{"compound": "amorphous Si69Al26Y5 oxide", "method": "an ML model of a learned potential", "density [g/cm³]": 2.44}
{"compound": "Sb–Se–S glass (10 at.% Sb, 28 at.% Se and 62 at.% S)", "method": "an ML model of a learned potential", "density [g/cm³]": 3.11}